Surrogate-model predictions:

Calculations on Ir and Ti on each other's sites in TiCr2Ir3 (P2/c) (charge: 0) with ML-DFT (r2SCAN) yield a formation energy of a pair of neighbouring anti-site defects of 1.16 eV.
With ML-DFT (r2SCAN), we obtain for the (Ca_At + At_Ca) defect complex in Ca5At3O12 (P-62m) (charge: 0) a formation energy of a pair of neighbouring anti-site defects of 1.30 eV.
Calculations on the (In_Y + Y_In) defect complex in Y10Tl3In3S2 (R-3m) (charge: 0) with ML-DFT (r2SCAN) yield a formation energy of a pair of neighbouring anti-site defects of 2.06 eV.
With ML-DFT (r2SCAN), we obtain for the (Ag_Pd + Pd_Ag) defect complex in Zr6Pd2Ag (Immm) (charge: 0) a formation energy of a pair of neighbouring anti-site defects of 0.17 eV.
With ML-r2SCAN+rVV10, we obtain for Ge and Rb on each other's sites in Rb6NiGe3PSe10 (C2/m) (charge: 0) a formation energy of a pair of neighbouring anti-site defects of 2.11 eV.
Calculations on Cu and Ti on each other's sites in BaCu3Ti4O12 (Im-3) (charge: 0) with ML-DFT (r2SCAN) yield a formation energy of a pair of neighbouring anti-site defects of 1.25 eV.
Calculations on the (Si_In + In_Si) defect complex in InSiS3 (P-31m) (charge: 0) with ML-r2SCAN+rVV10 yield a formation energy of a pair of neighbouring anti-site defects of 2.79 eV.
Calculations on the (O_Sr + Sr_O) defect complex in Tl2SrO2 (P-3m1) (charge: 0) with ML-DFT (r2SCAN) yield a formation energy of a pair of neighbouring anti-site defects of 6.64 eV.
With ML-DFT (r2SCAN), we obtain for the (Mn_Au + Au_Mn) defect complex in MnAu7 (Immm) (charge: 0) a formation energy of a pair of neighbouring anti-site defects of 0.11 eV.
Calculations on the (Ca_Ti + Ti_Ca) defect complex in Ca5Ti2N6 (P-1) (charge: 0) with ML-DFT (r2SCAN) yield a formation energy of a pair of neighbouring anti-site defects of 2.72 eV.
Calculations on the (Zn_Mg + Mg_Zn) defect complex in MgZnBe4N4 (R3m) (charge: 0) with ML-DFT (r2SCAN) yield a formation energy of a pair of neighbouring anti-site defects of -0.31 eV.
With ML-DFT (r2SCAN), we obtain for the (Li_Cu + Cu_Li) defect complex in LiCu2F5 (Cmcm) (charge: 0) a formation energy of a pair of neighbouring anti-site defects of 0.61 eV.